Estimates, from a fitted model

Columns: ML-estimated highest phonon frequency [cm⁻¹]; ML-estimated melting point [kelvins]; ML-estimated formation enthalpy [eV per atom]
VSb3P6O25, 1287 1154 -2.14
Ag₂ZnSnTe₄, 192 964 -0.25
PrAl₀.₁₅B₅.₇₂, 1202 2857 -0.49
Ba2CoSi2S7 (P-421m), 598 1431 -1.46
LiAs₃O₈, 996 1073 -1.57
Er2H8C9Mo, 3085 897 -0.16
Na3Tc2Cl8, 340 610 -1.39
Si₂H₂S₃, 2151 472 -0.50
TbBiO3, 610 1698 -2.53
dipotassium ferrate, 848 892 -1.48
SmCdP3O10, 1180 1407 -2.72
Ag₂PdN₂, 699 938 0.48
Cu₂S₅, 493 747 -0.11
NiS₁.₂₈Se₀.₇₂, 439 1093 -0.40
Zn₀.₀₄₃Cd₀.₈₁₇Te (P6₃/mmc), 170 1180 -0.48
Tb2TiNiTe6 (P21/c), 227 1395 -1.06